Estimates, from a fitted model

For each compound: ML-estimated total thermal conductivity [W/(m K)]; ML-estimated average atomic volume [Å³]
LiGa3Se5: 2.60, 23.9
PtBr2 (Pnnm): 3.39, 27.3
Ti3Ni3Sb4: 4.58, 17.22
HfSiTe4: 1.08, 29.5
TlSb3Ga2S8: 0.84, 24.9
Rb2AgFeF6: 1.32, 16.20
RbYF4: 2.52, 16.74
Na3EuCl5: 1.31, 25.5
SrAgCO3F: 1.18, 14.32
P0.9As0.1: 9.0, 19.95
YOs4Si12: 7.3, 14.58
Rb3SbSe4 (I-43m): 0.64, 35.9
BaLi2GeO4 (P63cm): 2.83, 12.99
AlAuCu2: 113, 13.64
TmHO2: 3.50, 10.62
KZnBi: 2.11, 32.1
H3PrV2O8 (P-3m1): 2.08, 11.91
Zr2NiAs2: 6.8, 17.27
Li5C4N3: 7.0, 11.77
BeSnAs2: 11.1, 21.8
CrNiO2: 43.8, 10.23
Gd0.995Nd0.005VO4: 8.3, 13.74
sodium tin tribromide: 0.438, 32.1
BeF5Rb3: 1.10, 18.05
YbBeI3Cl2: 1.01, 33.9
Rb3Ga2Sb3S9: 0.91, 28.2
Gd2GeO5: 2.79, 14.13
NdSiAgO4: 1.61, 13.26
NaY(MoO4)2: 2.98, 13.12
BeAl1.95Cr0.05O4: 23.8, 8.25
AgCo2P2: 21.2, 13.10
CsI5Pb2: 0.313, 42.8